A fitted model's guesses for materials that may not exist (not first-principles results)

ZnGeO3 in R-3, Tm on Zn's site by ML-HSE06 (remark: further charges may be stable; 4f levels left out) => trap level Et − Ev (+/0) 4.50 eV
BaGe2As2 in P42mc, O_As by ML-r²SCAN+rVV10 with HSE06 band edges (remark: further charges may be stable) => trap level Et − Ev (+/0) 0.33 eV
Ra4AgAuO6 in Cmcm, Vac_O by ML-r²SCAN with HSE06 band edges (remark: further charges may be stable) => trap level Et − Ev (+/0) 1.02 eV
La3SbO3 in C2/m, vanadium at the La position by ML-r²SCAN with HSE06 band edges (remark: further charges may be stable) => trap level Et − Ev (+/0) 0.01 eV
CuInO2 in P63/mmc, H_i by ML-DD-RSH-CAM (remark: further charges may be stable) => trap level Et − Ev (+/0) 1.28 eV
BiB3O6 in P21/c, Cl_O by ML-DD-RSH-CAM (remark: further charges may be stable) => trap level Et − Ev (+/0) 5.11 eV
HfTe2O8 in P213, interstitial O by ML-HSE06 (remark: further charges may be stable) => trap level Et − Ev (+/0) 2.21 eV
Mg2ZnO3 in P-3m1, Al_Zn by ML-r²SCAN with HSE06 band edges (remark: further charges may be stable) => trap level Et − Ev (+/0) 4.97 eV
CaB2C2 in Cmce, P_C by ML-r²SCAN with HSE06 band edges (remark: further charges may be stable) => trap level Et − Ev (+/0) 1.11 eV
Zn3TeS2 in Cc, Zn_S by ML-DD-RSH-CAM (remark: further charges may be stable) => trap level Et − Ev (+/0) 1.71 eV
YAgSe2 in P212121, Sb_Ag by ML-HSE06 (remark: further charges may be stable) => trap level Et − Ev (+/0) 1.05 eV
BaCuYTe2Se in Cmcm, Cl_Se by ML-HSE06 (remark: further charges may be stable) => trap level Et − Ev (+/0) 1.25 eV
Li2W2O7 in P-1, Br on O's site by ML-HSE06 (remark: further charges may be stable) => trap level Et − Ev (+/0) 3.61 eV
ErMoO4Cl in C2/m, Zr_Er by ML-HSE06 (remark: further charges may be stable; 4f levels left out) => trap level Et − Ev (+/0) 2.67 eV
SrSb2B2O7 in R32, Vac_O by ML-r²SCAN with HSE06 band edges (remark: further charges may be stable) => trap level Et − Ev (+/0) 2.33 eV
boron subarsenide (B6As), Se_As by ML-HSE06 (remark: further charges may be stable) => trap level Et − Ev (+/0) 2.45 eV
Hf3SnO8 in P-1, Vac_Sn by ML-HSE06 (remark: further charges may be stable) => trap level Et − Ev (+/0) 1.17 eV
BaPt2S3 in P41212, Cl_S by ML-HSE06 (remark: further charges may be stable) => trap level Et − Ev (+/0) 1.57 eV
La3Mo4O16F in P-1, Au_O by ML-r²SCAN with HSE06 band edges (remark: further charges may be stable) => trap level Et − Ev (+/0) 3.37 eV
Na3LiGeO4 in I-42m, Vac_O by ML-r²SCAN with HSE06 band edges (remark: further charges may be stable) => trap level Et − Ev (+/0) 2.31 eV
Pr2(HAuO3)3·H2O in P21/c, O_i by ML-HSE06 (remark: further charges may be stable; 4f levels left out) => trap level Et − Ev (+/0) 0.83 eV
LaScO3 in Pnma, Zr_La by ML-r²SCAN with HSE06 band edges (remark: further charges may be stable) => trap level Et − Ev (+/0) 4.97 eV
Cu2CdGeTeSe3 in Cm, As_Cd by ML-HSE06 (remark: further charges may be stable) => trap level Et − Ev (+/0) 0.68 eV
Cu2GaAlSe4 in I-42m, F on Se's site by ML-r²SCAN with HSE06 band edges (remark: further charges may be stable) => trap level Et − Ev (+/0) 0.86 eV
Hf7ZrO16 in P1, Nb_Zr by ML-HSE06 (remark: further charges may be stable) => trap level Et − Ev (+/0) 3.61 eV
Mg2Ge2As3P in C2, Vac_As by ML-r²SCAN+rVV10 with HSE06 band edges (remark: further charges may be stable) => trap level Et − Ev (+/0) 0.39 eV
Ba2RhTaO6 in I4/m, Vac_O by ML-DD-RSH-CAM (remark: further charges may be stable) => trap level Et − Ev (+/0) 2.28 eV
In3SiF7 in Cm, Si on In's site by ML-r²SCAN with HSE06 band edges (remark: further charges may be stable) => trap level Et − Ev (+/0) 1.91 eV
SiSe2 in P21/c, I_Se by ML-r²SCAN+rVV10 with HSE06 band edges (remark: further charges may be stable) => trap level Et − Ev (+/0) 1.90 eV
HfO2 in Pnma, F on O's site by ML-HSE06 (remark: further charges may be stable) => trap level Et − Ev (+/0) 4.97 eV
Ca2Al2Hf2O9 in Pbcn, Nd on Ca's site by ML-DD-RSH-CAM (remark: further charges may be stable; 4f levels left out) => trap level Et − Ev (+/0) 7.33 eV
SrCaLaSbO6 in P-1, La_i by ML-r²SCAN with HSE06 band edges (remark: further charges may be stable) => trap level Et − Ev (+/0) 4.66 eV